Output of a DFT surrogate for possibly hypothetical materials (not first-principles results).

Task: estimate the ML-r²SCAN+rVV10 result for the Ir(111)/B-terminated aluminium diboride-structured VB₂(0001) interface (remark: this method failed a lab check).
Answer: work of separation W_sep 4.26 J/m²

Task: estimate the ML-r²SCAN+rVV10 result for the Sb(0001)/rhombohedral perovskite-structured LaAlO₃(10−10) interface (remark: this method failed a lab check).
Answer: work of separation W_sep 0.34 J/m²

Q: What does ML-r²SCAN+rVV10 give for the CuAu(101)/GeO₂(110) (rutile type) interface (remark: this method failed a lab check)?
A: The work of separation W_sep is 1.03 J/m².

Task: estimate the ML-r²SCAN+rVV10 result for Sb(0001) on Zr-ended CaZrO3(010) (orthorhombic perovskite structure) (remark: this method failed a lab check).
Answer: work of separation W_sep 0.43 J/m²